Approximate values: calculated results with some random noise added.

Approximate r2SCAN (VASP, on a learned potential's structure, cutoff ev: 450, mesh ang: 32, semicore: True) puts the segregation energy per defect for a (101̄3) grain boundary in Ru with interstitial O at site 1 at -1.0 eV.
The table lists the approximate r2SCAN (Ansatz, on a learned potential's structure, mesh ang: 32) segregation energy per defect for a (112̄3) grain boundary in Ru with interstitial C at site 2 as -1.43 eV.
The approximate r2SCAN (Ansatz, on a learned potential's structure, mesh ang: 32) data give the segregation energy per defect for a (21-30) grain boundary in Ru with O in hole 1 and C in hole 2 as -1.32 eV.
According to approximate HSE06 (Ansatz, on a learned potential's structure, coarse mesh), the segregation energy per defect for the W Σ9(114) grain boundary with a vacancy at the loose site equals about -3.91 eV.
Note that the approximate DFT (r2SCAN) segregation energy per defect for a Σ27(115) grain boundary in Rh with substitutional F at both the loose and tight sites is about -1.46 eV.
Evaluating the segregation energy per defect for a (202̄1) grain boundary in Ru with interstitial O at site 2 with approximate r2SCAN (Ansatz, relaxing) gives -1.0 eV.
For a Σ19(116) CSL boundary in W with B solute in interstitial void 2, the segregation energy per defect expected from approximate DFT (r2SCAN) is about -3.61 eV.
Evaluating the segregation energy per defect for a (202̄1) GB in Ru with S occupying interstitial site 1 and O substituting for Ru at the expanded site with approximate r2SCAN (Ansatz, on a learned potential's structure, mesh ang: 32) gives about -1.77 eV.
Property: segregation energy per defect; system: a Σ17(410) grain boundary in Mo with O at interstitial site 1 and S at the tight substitutional site; approximate DFT (r2SCAN) value: about -1.9 eV.
The approximate LDA (Quantum ESPRESSO, on a learned potential's structure, mesh ang: 32) prediction for the segregation energy per defect of the Mo Σ7(123) GB with S substituting for Mo at the compressed site (2× supercell) is -1.66 eV.
Next is a Σ17(223) grain boundary in Ir with H at interstitial site 2, C at interstitial site 3, substitutional N at the loose site and substitutional P at the tight site, where approximate LDA (VASP, on a learned potential's structure, grain ang: 12, mesh ang: 21) puts the segregation energy per defect at about -1.7 eV.
Approximate r2SCAN (Ansatz, grain ang: 15, mesh ang: 45, relaxed ang: 10) predicts the segregation energy per defect for the Co Σ11(113) grain boundary with C at interstitial site 1 to be about -0.47 eV.
For a Σ11(113) CSL boundary in Mo decorated with C in interstice 1 and S in interstice 3 and missing the Mo atom with the most free volume, approximate DFT (r2SCAN) gives the segregation energy per defect as about -1.26 eV.
The entry for a Σ7 twist (111) grain boundary in Cu with its roomy atom taken out, in a 2-fold cell records the approximate DFT (r2SCAN) segregation energy per defect as about -0.80 eV.
Modelling a Σ11(332) grain boundary in Mo with S in hole 2 with approximate DFT (r2SCAN), one finds that the segregation energy per defect is -2.57 eV.
The approximate HSE06 (Ansatz, on a learned potential's structure, coarse mesh) segregation energy per defect for a Σ27(115) grain boundary in Cu with O in hole 1 is about -0.90 eV.
